Surrogate-model predictions for real and hypothetical materials:

When largely disordered Cd on amorphous HfSiO4 with 4.5 O/nm² between them is calculated with ML-r²SCAN (remark: a learned potential made the glass; this method failed a lab check), the effective work function is 5.0 eV.